# ML estimates

ScAg4/gallium phosphide (110) was studied in ML-r2SCAN with HSE06 band edges (remark: this method failed a lab check), where its n-type barrier height equals 1.08 eV.

diiron boride/indium phosphide (110) was studied in ML-r2SCAN with HSE06 band edges (remark: this method failed a lab check), where its n-type barrier height equals 0.18 eV.

palladium monosilicide/H-terminated diamond(001) was studied in ML-r2SCAN with HSE06 band edges (remark: this method failed a lab check), where its n-type barrier height equals 4.85 eV.

Within ML-r2SCAN with HSE06 band edges, RuO2 on α-Ga2O3(0001) (remark: this method failed a lab check) is found to have an n-type barrier height of 2.51 eV.

ErPt2/InGaP2(001) was studied in ML-r2SCAN with HSE06 band edges (remark: this method failed a lab check; 4f levels left out), where its n-type barrier height equals 0.62 eV.

Within ML-r2SCAN with HSE06 band edges, titanium aluminum carbide 312/O-terminated diamond(001) (remark: this method failed a lab check) is found to have an n-type barrier height of 3.60 eV.

palladium silicide/InAlP2(001) was studied in ML-r2SCAN with HSE06 band edges (remark: this method failed a lab check), where its n-type barrier height equals 1.25 eV.

Within ML-r2SCAN with HSE06 band edges, tungsten mononitride/beryllium telluride (001) (remark: this method failed a lab check) is found to have an n-type barrier height of 1.97 eV.

Within ML-r2SCAN with HSE06 band edges, scandium dihydride/zinc selenide (001) (remark: this method failed a lab check) is found to have an n-type barrier height of 0.57 eV.

Within ML-r2SCAN with HSE06 band edges, VNi2Ga/diamond(111) (remark: this method failed a lab check) is found to have an n-type barrier height of 4.08 eV.

Ca5Ge3 on 4H-SiC(000-1) was studied in ML-r2SCAN with HSE06 band edges (remark: this method failed a lab check), where its n-type barrier height equals 2.51 eV.

chromium/aluminum nitride (0001) was studied in ML-r2SCAN with HSE06 band edges (remark: this method failed a lab check), where its n-type barrier height equals 2.93 eV.

Within ML-r2SCAN with HSE06 band edges, strontium monosilicide/aluminum arsenide (110) (remark: this method failed a lab check) is found to have an n-type barrier height of 0.71 eV.

niobium monoboride/O-terminated diamond(001) was studied in ML-r2SCAN with HSE06 band edges (remark: this method failed a lab check), where its n-type barrier height equals 3.48 eV.

TiIr/α-Ga2O3(11-20) was studied in ML-r2SCAN with HSE06 band edges (remark: this method failed a lab check), where its n-type barrier height equals 0.60 eV.

ErAu/cadmium sulfide (10-10) was studied in ML-r2SCAN with HSE06 band edges (remark: this method failed a lab check; 4f levels left out), where its n-type barrier height equals -0.15 eV.